Q: What does ML-r²SCAN with HSE06 band edges give for H_i in Y3ScO6 in Cmc2_1, #36 (in the growth that favours it most) (remark: further charges may be stable)?
A: The E_form (E_F at midgap) is 0.9 eV.

Q: What does ML-r²SCAN+rVV10 give for LiC(101) grown on Sr2Si(100), coincidence cell 2 (remark: this method failed a lab check)?
A: The work of interfacial separation is 0.6 J m⁻².

Task: estimate the ML-r²SCAN with HSE06 band edges result for IrSn2 deposited on CdZnTe2(001) (remark: this method failed a lab check).
Answer: electron Schottky barrier 0.7 eV

Task: estimate the ML-r²SCAN+rVV10 with HSE06 band edges result for a film of InSb(110) on BaSnO3(110).
Answer: barrier height for holes going from InSb to BaSnO3 2.9 eV

Q: What does ML-DFT (r2SCAN) give for Ca5Ni2As in I4/mcm, #140?
A: The rigidity modulus is 21 GPa.

Task: estimate the ML-DFT (r2SCAN) result for a-Se0.78S0.17Ag0.05 (remark: a learned potential made the glass).
Answer: dielectric constant κ (static) 10

Q: What does ML-r²SCAN+rVV10 give for Cmc21 Ge2ON2(100) on Fm-3m Cu(111) (remark: this method failed a lab check)?
A: The work of interfacial separation is 2.6 J m⁻².

Task: estimate the ML-DFT (r2SCAN) result for Co9Ru3Au4 in P4mm, #99.
Answer: E_f 0.1 eV atom⁻¹

Task: estimate the ML-DFT (r2SCAN) result for YRhCuGe2 in I-4m2, #119.
Answer: intrinsic resistivity at 300 K 26 μΩ cm

Task: estimate the ML-DFT (r2SCAN) result for Co(OH)2·H2O in R3, #146.
Answer: static dielectric constant ε_0 6.5

Task: estimate the ML-hybrid DFT (HSE06) result for NiNb3Se6 in P6322.
Answer: predicted E_g 0.0 eV

Task: estimate the ML-r²SCAN+rVV10 with HSE06 band edges result for single-layer WSSe (Se side down) in contact with Ti3C2Cl2 (remark: this method failed a lab check).
Answer: electron Schottky barrier 1.3 eV

Q: What does ML-r²SCAN+rVV10 with HSE06 band edges give for the LaCu2(0001)/SnSe(100) (Pnma) interface (remark: this method failed a lab check)?
A: The electron Schottky barrier is 0.1 eV.

Q: What does ML-r²SCAN+rVV10 give for Li2CdGeTe2Se2 in Fmm2 (at 300 K)?
A: The lattice thermal conductivity without isotope scattering is 3.2 W/(m K).

Q: What does ML-DFT (r2SCAN) give for Cr5Te4Pd3 in I-42m, #121?
A: The intrinsic resistivity at 300 K is 107 μΩ cm.

Task: estimate the ML-HSE06 with spin-orbit coupling where it matters, averaged at 300 K, over all directions result for Al12C3N8 in R3m, #160.
Answer: ⟨m_h*⟩ (HSE06) 1.4 m0

Task: estimate the ML-r²SCAN+rVV10 with HSE06 band edges result for a vanadium substitutional on indium in AgIn2PSe2 in I-4m2, #119 (in the growth that favours it most) (remark: further charges may be stable).
Answer: E_form (E_F at midgap) 1.3 eV

Q: What does ML-r²SCAN with HSE06 band edges give for Mg2La deposited on Si(001) (remark: this method failed a lab check)?
A: The electron Schottky barrier is 0.2 eV.

Task: estimate the ML-DFT (r2SCAN) result for GaMn/a-Al2O3 (remark: a learned potential made the glass).
Answer: unrelaxed work of adhesion 0.6 J m⁻²

Task: estimate the ML-hybrid DFT (HSE06) result for Y6Ga3CuAg2Se12 in Cmcm, #63.
Answer: predicted E_g 1.3 eV

Task: estimate the ML-DFT (r2SCAN) result for NaY2Al6Ga3H12 in Cm, #8.
Answer: m_h 0.7 m0

Q: What does ML-r²SCAN+rVV10 give for Fm-3m Pt(111) on R3m ZrCl2(0001) (remark: this method failed a lab check)?
A: The work of interfacial separation is 0.6 J m⁻².

Task: estimate the ML-DFT (r2SCAN) result for BaAlSi in P63/mmc.
Answer: rigidity modulus 40 GPa

Task: estimate the ML-r²SCAN+rVV10 result for CaPb2S3 in Immm, #71.
Answer: m_e* 0.3 m0